{"formula": "YAl electrode on Al2O3", "xc": "ML-DFT (r2SCAN)", "remark": "a learned potential made the glass", "unrelaxed work of separation [J m⁻²]": 2.7}
{"formula": "monoclinic ZrCu2Tl2Te4", "sg": "C2/m", "case": "(010) face", "xc": "an ML model of the study of adsorption in HSE06 (starting from r2SCAN+rVV10's structures)", "Ead of O using HSE06 [eV]": 0.8}
{"formula": "Ir(001) on OsB2(210) (ruthenium diboride structure)", "xc": "ML-r2SCAN+rVV10", "remark": "this method failed a lab check", "work of interfacial separation per unit area [J m⁻²]": 4.5}
{"formula": "orthorhombic Sr2ICl3", "sg": "Cmcm", "case": "(172) face", "xc": "ML-DFT (r2SCAN)", "surface energy σ [J m⁻²]": 0.2}
{"formula": "CaAg2Se2", "sg": "P-3m1", "case": "(10-11) surface", "xc": "ML-DFT (r2SCAN)", "IP [eV]": 4.8}
{"formula": "interface between Ru(0001) and TiB(210)", "xc": "ML-r2SCAN+rVV10", "remark": "this method failed a lab check", "work of interfacial separation per unit area [J m⁻²]": 5.0}
{"formula": "silicon-selenium-sulfur glass (32 at.% Si, 43 at.% Se and 25 at.% S)", "xc": "an ML model of a learned potential", "density [g cm⁻³]": 2.5}
{"formula": "monoclinic WTe3", "sg": "Cm", "case": "(312) face", "xc": "an ML model of the study of adsorption in HSE06+D4 (starting from r2SCAN's structures)", "E_ads of OH (HSE06+D4) [eV]": 0.5}